the intermetallic Eu2Cd3Sn3(111) surface (space group Pmmm, no. 47) was studied in ML-r2SCAN+rVV10, where its electron work function equals 3.59 eV.
the intermetallic MnFe5(131) surface (space group Cmmm, no. 65) was studied in ML-r2SCAN, where its electron work function equals 4.70 eV.
the intermetallic Fe3RuOs4(114) surface (space group I4/m, no. 87) was studied in ML-r2SCAN, where its electron work function equals 5.05 eV.
The (10-13) surface of TiTeS (space group P3m1) was studied in ML-r2SCAN, where its electron work function equals 5.28 eV.